Estimates for ideal, clean interfaces

P63/mmc V2AlC(0001) on C2221 Y3TaO7(110) | ML-predicted r2SCAN+rVV10 (remark: this method failed a lab check: work of separation) | work of separation 2.61 J/m²
Li₃N(11-20)/GeSb₂Te₄(0001) junction | ML-predicted r2SCAN+rVV10 | work of separation 0.89 J/m²